ML-r2SCAN+rVV10 shifted to the HSE06 gap gives the lithium silver plutonium bromide LiAgPuBr6 (#163) a predicted absorption onset relative to the band gap of 0.104 eV. ML-r2SCAN+U shifted to the HSE06 gap gives K2CrOF5 (Cmcm) a predicted absorption onset relative to the band gap of 0.683 eV. ML-r2SCAN shifted to the HSE06 gap gives the zinc gallium rhodium fluoride ZnGa6RhF23 (#74) a predicted absorption onset relative to the band gap of 0.635 eV. ML-r2SCAN shifted to the HSE06 gap gives the radium lead fluoride RaPbF6 (#225) a predicted absorption onset relative to the band gap of 0.531 eV.